Values estimated by a neural network for possibly hypothetical materials (not simulated directly).

Formula & Method & Remark & n-type SBH [eV] \\
\hline
CaTiO$_3$(001) [Pnma] covered by NiSi(001) [Pnma] & ML-r²SCAN+rVV10 with HSE06 band edges & this method failed a lab check & 0.2 \\